Estimates, from a fitted model

Columns: ML-estimated band gap [electron volts]; ML-estimated thermal conductivity [W/(m K)]; ML-estimated highest zone-center phonon frequency [cm⁻¹]; ML-estimated formation enthalpy [eV/atom]
Al0.15Ga0.85Cl3 is 5.7, 1.3, 487, -1.45
Ga1.71Cu0.29S2.65 is 2.6, 3.3, 402, -0.89
LiN is 2.0, 26, 1274, -0.33
RbCe3NbTe2O13 is 3.0, 1.7, 824, -2.72
Ge0.93Sn0.07 is 0.54, 10, 293, -0.01
Sr3MgTa2O9 is 4.5, 3.0, 851, -3.34
KCeAl4Se8 is 2.5, 1.0, 432, -1.39
LaCd3P2.3As0.7 is 0.64, 2.0, 286, -0.63
Ba4CuIn5Se12 is 1.7, 0.58, 245, -1.28
LaMn0.8Y0.2O3.15 is 1.3, 2.6, 660, -3.10
P0.6Ir0.4 is 1.1, 27, 508, -0.75
CeTl2Ge2S7 is 2.1, 0.61, 450, -0.89
Tl2CoOs2O14H12 is 1.9, 1.2, 2814, -0.99
Ga4Pb0.99Tl0.01S7 is 3.0, 1.0, 415, -0.85
LiH0.9F0.1 is 6.0, 8, 823, -0.71
BaHgSnSe4 is 2.2, 0.52, 254, -0.95